Estimated by a model fitted to DFT

We ran ML-estimated r2SCAN+rVV10 on Pm-3m NbIr3(111) on F-43m InSb(111)A (remark: this method failed a lab check: work of separation) and found that its work of separation W_sep is 2.41 J/m2.

When fcc Rh (100) on top of hexagonal PtSn (10-10) is calculated with ML-estimated r2SCAN+rVV10, the work of separation W_sep is 3.22 J/m2.

When monoclinic TiO (201) on top of cubic GaSb (110) is calculated with ML-estimated r2SCAN+rVV10 (remark: this method failed a lab check: work of separation), the work of separation W_sep is 1.43 J/m2.

When orthorhombic Ir₂Si (001) on top of orthorhombic SrSn (001) is calculated with ML-estimated r2SCAN+rVV10, the work of separation W_sep is 2.06 J/m2.

When Pnma GeSe(001) on Pnma MoO3(100) is calculated with ML-estimated r2SCAN+rVV10, the work of separation W_sep is 0.24 J/m2.

We ran ML-estimated r2SCAN+rVV10 on Co-terminated CoSi (111) with a Ni (001) overlayer (remark: this method has passed no lab check, and failed one on pairs that react) and found that its work of separation W_sep is 4.03 J/m2.

We ran ML-estimated r2SCAN+rVV10 on rock-salt LuN (100) on top of TiO₂ (112) [I4₁/amd] and found that its work of separation W_sep is 0.91 J/m2.

We ran ML-estimated r2SCAN+rVV10 on orthorhombic NiGe (001) on top of cubic CoAl (110) and found that its work of separation W_sep is 2.86 J/m2.

We ran ML-estimated r2SCAN+rVV10 on monoclinic Ni₃Sn₄ (100) on top of rhombohedral Pt₃Te₄ (0001) and found that its work of separation W_sep is 1.45 J/m2.

When P63/mmc Ru(0001) on R-3m RbNdS2(10-14) is calculated with ML-estimated r2SCAN+rVV10 (remark: this method failed a lab check: work of separation), the work of separation W_sep is 1.35 J/m2.

When CsCl-type LiTl (111) on top of cubic Cs₂PbCl₆ (111) is calculated with ML-estimated r2SCAN+rVV10 (remark: this method failed a lab check: work of separation), the work of separation W_sep is 1.99 J/m2.

We ran ML-estimated r2SCAN+rVV10 on cubic PrB₆ (111) on top of monoclinic CaGa₄O₇ (110) (remark: this method failed a lab check: work of separation) and found that its work of separation W_sep is 1.62 J/m2.

When trigonal NiTe₂ (0001) on top of orthorhombic Pd₃Te₂ (110) is calculated with ML-estimated r2SCAN+rVV10, the work of separation W_sep is 1.04 J/m2.

When orthorhombic NiGe (001) on top of WC-type ZrTe (11-20) is calculated with ML-estimated r2SCAN+rVV10, the work of separation W_sep is 1.84 J/m2.

We ran ML-estimated r2SCAN+rVV10 on Fm-3m Cu(111) on I-42m Cu2CdSnTe4(001) (remark: this method failed a lab check: work of separation) and found that its work of separation W_sep is 1.35 J/m2.

We ran ML-estimated r2SCAN+rVV10 on hexagonal Cr₂AlC (0001) on top of hexagonal K₃P (10-10) (remark: this method failed a lab check: work of separation) and found that its work of separation W_sep is 0.79 J/m2.